Read every value below as a machine-learned estimate of what the stated method would give, not as a calculation or measurement. Some random noise has been added.

In this work, the complex binding energy (positive means attraction) for neutral pair from neutral constituents for an Al substitutional on Ge adjacent to an Al interstitial defect in zinc-blende SiGe (F-43m, ordered alloy) at the ML-estimated HSE06 level is 1.4 eV.
The ML-estimated HSE06 binding energy (positive if they attract) (between neutral defects) for Co on Ge's site next to interstitial Fe in zinc-blende SiGe (F-43m, an ordered alloy) is 1.8 eV.
Q: What is the ML-estimated r2SCAN film-substrate work of separation (including relaxation, with the impurity remaining on the surface where it is more stable) for N-terminated Ti3AlN(001) coated with Al(111), with 1.2e15 atoms/cm² of C at the boundary (remark: not checked against measurements)? A: 1.4 J/m^2.
If ML-estimated r2SCAN is used for one Be atom in place of a host Si atom at the interface of YS on Si(111) (remark: an idealized interface), the resulting energy of segregation (dopant at the optimal interface site minus dopant in the semiconductor) is -1.1 eV.
Question: For a film of Cu(111) on tetragonal zirconia-type ZrO2(101) with H at a coverage of 1/2 ML at the interface (remark: not checked against measurements), what is the relaxed adhesion energy (work per area to split the interface, minimized over which surface keeps the impurity) in ML-estimated r2SCAN? Answer: 0.79 J/m^2.
System: the BaGe/Si(111) heterointerface hosting Bi at a site normally held by Si (remark: an idealized interface); functional: ML-estimated r2SCAN; solute segregation energy (energy with the dopant at its preferred interface site less that with it in the semiconductor): about -1.1 eV.
If you need the relaxed interfacial work of separation for the Mo(110)-on-W2C(111) interface carrying S impurities at 8.2e14 cm⁻² (remark: this method has passed no lab check, and failed one on pairs that react), ML-estimated r2SCAN+rVV10 gives 1.93 J/m^2.
In the ML-estimated r2SCAN description of an overlayer of Cr(110) on WB(112) with 9.1e14 Ti atoms per square centimetre at the buried interface (remark: not checked against measurements), the relaxed adhesion energy (work per area to split the interface, minimized over which surface keeps the impurity) is 3.6 J/m^2.
The ML-estimated HSE06 result for the interstitial trapping energy of the complex formed when an interstitial Al atom joins a vacancy whose nearest neighbours include one Zn in diamond-cubic Ge (Fd-3m) (remark: all defects neutral) is about 4.47 eV.
What does ML-estimated HSE06 give for the binding energy (positive if they attract) (between neutral defects) of a nearest-neighbor Pd_i–La_Ge pair in zinc-blende SiGe (modeled as an ordered alloy)? about 2.2 eV.
For the binding energy (positive if they attract) (between neutral defects) for an interstitial Pt atom paired with a single vacancy in Ge, the ML-estimated HSE06 value is 3.16 eV.
The ML-estimated HSE06 number for the binding energy (positive if they attract) (between neutral defects) of substitutional barium on the strontium site next to manganese in an interstitial position in tetragonal TiSrO3 (I4/mcm, No. 140) is 0.6 eV.
As for the complex formed by substitutional Ag and substitutional Cd in silicon (Si), the E_b (> 0 is attractive) for neutral defects with ML-estimated HSE06 comes out at about 1.07 eV.
Note that the ML-estimated r2SCAN+rVV10 work of separation after relaxation for baddeleyite-type ZrO2(001) coated with Bi(0001), with 3.7 atoms of H per square nanometre at the boundary (remark: this method failed a lab check: a work of adhesion's change between two substrates) is about 0.27 J/m^2.
The ML-estimated r2SCAN prediction for the dopant segregation energy (best interface site relative to the semiconductor interior, negative if the interface is preferred) of PtGe2 (CaCl2 type) on Si(001) with an interstitial Co atom at the interface (remark: an idealized interface) is about -2.0 eV.
